Machine-learning estimates, not calculations

Q: What does estimated r2SCAN+rVV10 give for a Hf₂Te(001)/MgCl₂(0001) stack (remark: this method failed a lab check: work of separation)?
A: The work per unit area to separate the interface into two free surfaces is 0.25 J/m².

Q: What does estimated r2SCAN+rVV10 give for Tl(0001) on B-ended Ta2B(001) (CuAl2 structure) (remark: this method has passed no lab check, and failed one on pairs that react)?
A: The reversible work per unit area to separate the interface into two free surfaces is 1.62 J/m².

Q: What does estimated r2SCAN+rVV10 give for the interface between CoAl(110) and BaO(001) (rock salt structure) (remark: this method failed a lab check: a work of adhesion's change between two substrates)?
A: The reversible work per unit area to separate the interface into two free surfaces is 0.7 J/m².

Task: estimate the estimated r2SCAN+rVV10 result for C2/m Hf2Te(001) on R-3m Ge4As2Te7(0001) (remark: this method failed a lab check: work of separation).
Answer: work per unit area to separate the interface into two free surfaces 0.84 J/m²

Q: What does estimated r2SCAN+rVV10 give for Fd-3m LiGa(111) on Pm-3m ScAl3(111)?
A: The work per unit area to separate the interface into two free surfaces is 1.17 J/m².

Task: estimate the estimated r2SCAN+rVV10 result for a Ca₃SiO(110)/BaSiO₃(001) stack.
Answer: work per unit area to separate the interface into two free surfaces 0.71 J/m²

Q: What does estimated r2SCAN+rVV10 give for P63/mmc Co(0001) on P-3m1 SrMg2As2(0001) (remark: this method failed a lab check: work of separation)?
A: The work per unit area to separate the interface into two free surfaces is 1.39 J/m².

Q: What does estimated r2SCAN+rVV10 give for Fm-3m Ag(100) on I41md TaAs(103)?
A: The work per unit area to separate the interface into two free surfaces is 1.62 J/m².

Task: estimate the estimated r2SCAN+rVV10 result for a CoGa(110)/BAs(110) stack (remark: this method failed a lab check: work of separation).
Answer: work per unit area to separate the interface into two free surfaces 1.84 J/m²

Q: What does estimated r2SCAN+rVV10 give for a MgBe₂N₂(101̄1)/NaBr(100) stack?
A: The work per unit area to separate the interface into two free surfaces is 0.3 J/m².

Task: estimate the estimated r2SCAN+rVV10 result for a Ni(100)/MgAs₄(101) stack (remark: this method failed a lab check: work of separation).
Answer: work per unit area to separate the interface into two free surfaces 2.52 J/m²

Task: estimate the estimated r2SCAN+rVV10 result for a TlCl(110)/SrH₂(100) stack.
Answer: work per unit area to separate the interface into two free surfaces 0.69 J/m²

Q: What does estimated r2SCAN+rVV10 give for an Al(100)/Ag₂F(101̄0) stack?
A: The work per unit area to separate the interface into two free surfaces is 2.34 J/m².

Task: estimate the estimated r2SCAN+rVV10 result for I41md TaAs(103) on P21/m HfS3(001) (remark: this method failed a lab check: work of separation).
Answer: work per unit area to separate the interface into two free surfaces 0.58 J/m²

Task: estimate the estimated r2SCAN+rVV10 result for a SrTl(110)/Os(101̄0) stack.
Answer: work per unit area to separate the interface into two free surfaces 2.74 J/m²

Q: What does estimated r2SCAN+rVV10 give for Fdd2 Y3Ge5(010) on Fm-3m Ag(110)?
A: The work per unit area to separate the interface into two free surfaces is 1.69 J/m².